Properties predicted by machine learning:

a NiS(02-21) contact on AlInN2(010) [wurtzite (10-10)] was studied in ML-r2SCAN+rVV10 with HSE06 band edges (remark: this method failed a lab check), where its electron barrier equals 0.8 eV.
a BaMoO3(100) contact on GaF3(0001) was studied in ML-r2SCAN+rVV10 with HSE06 band edges (remark: this method failed a lab check), where its electron barrier equals 0.7 eV.
a Hf5Te4(100) contact on ScAl3N4(010) [wurtzite (11-20)] was studied in ML-r2SCAN+rVV10 with HSE06 band edges (remark: this method failed a lab check), where its electron barrier equals 2.0 eV.
Within ML-r2SCAN+rVV10 with HSE06 band edges, a Fe(110) contact on BaSe(100) (remark: this method failed a lab check) is found to have an electron barrier of 0.3 eV.
Within ML-r2SCAN+rVV10 with HSE06 band edges, a Ta(110) contact on LiF(100) (remark: this method failed a lab check) is found to have an electron barrier of 4.9 eV.
Pm-3m SrHg(110) on F-43m BeSe(110) was studied in ML-r2SCAN+rVV10 with HSE06 band edges (remark: this method failed a lab check), where its electron barrier equals 1.2 eV.
a SrPd5(0001) contact on AlGaN2(010) [wurtzite (10-10)] was studied in ML-r2SCAN+rVV10 with HSE06 band edges (remark: this method failed a lab check), where its electron barrier equals 2.6 eV.
Within ML-r2SCAN+rVV10 with HSE06 band edges, Cmcm Pd3S(001) on F-43m SiC(110) (remark: this method failed a lab check) is found to have an electron barrier of 0.8 eV.
Within ML-r2SCAN+rVV10 with HSE06 band edges, P6/mmm NdGa2(10-11) on P-3m1 MgAl2C2(0001) (remark: this method failed a lab check; 4f levels left out) is found to have an electron barrier of 1.6 eV.
Within ML-r2SCAN+rVV10 with HSE06 band edges, a Ta6S(100) contact on Ba2ZrS4(001) (remark: this method failed a lab check) is found to have an electron barrier of -0.9 eV.
Within ML-r2SCAN+rVV10 with HSE06 band edges, a La2BiO2(101) contact on ZnO(11-20) (remark: this method failed a lab check) is found to have an electron barrier of -0.1 eV.
a β-W(100) contact on Sb2Se3(100) was studied in ML-r2SCAN+rVV10 with HSE06 band edges (remark: this method failed a lab check), where its electron barrier equals 0.7 eV.
Within ML-r2SCAN+rVV10 with HSE06 band edges, a Fe(110) contact on tetragonal HfO2(001) (remark: this method failed a lab check) is found to have an electron barrier of 1.7 eV.
a NbAs(101) contact on GaTaO4(010) [Pbcn] was studied in ML-r2SCAN+rVV10 with HSE06 band edges (remark: this method failed a lab check), where its electron barrier equals 0.8 eV.
Within ML-r2SCAN+rVV10 with HSE06 band edges, a WB2(10-12) contact on HfS2(0001) (remark: this method failed a lab check) is found to have an electron barrier of 0.3 eV.
I4/mmm WSi2(001) on F-43m GaAs(100), fit 2 was studied in ML-r2SCAN+rVV10 with HSE06 band edges (remark: this method failed a lab check), where its electron barrier equals 0.9 eV.